Properties predicted by machine learning for materials that may not exist.

With ML-r²SCAN, we obtain for Sr4Al7Cu2Pt2Rh in P-62m a shear modulus of 32.5 GPa.